# Approximate values from a learned model for materials that may not exist (not calculations)

Task: estimate the ML-DFT-r2SCAN result for Ge2 Li1 S3 (No. 159).
Answer: shear modulus G 18 GPa

Task: estimate the ML-DFT-r2SCAN result for cesium germanide (Cs4Ge23) (No. 223).
Answer: shear modulus G 45 GPa

Task: estimate the ML-r2SCAN+rVV10 result for Sr(SH)Br (P21/m).
Answer: shear modulus G 9 GPa

Q: What does ML-r2SCAN+rVV10 give for potassium indium tin telluride (K5InSn2Te7) (No. 3)?
A: The shear modulus G is 9 GPa.

Task: estimate the ML-r2SCAN+U result for MgCaNiTi3O9 (P3).
Answer: shear modulus G 83 GPa

Q: What does ML-DFT-r2SCAN give for Sc4Cu3Al16 (P4/mmm)?
A: The shear modulus G is 61 GPa.

Q: What does ML-r2SCAN+U give for F1 Mo2 Se3 (No. 63)?
A: The shear modulus G is 25 GPa.

Task: estimate the ML-DFT-r2SCAN result for tantalum chromium germanide (Ta2Cr3Ge) (No. 166).
Answer: shear modulus G 136 GPa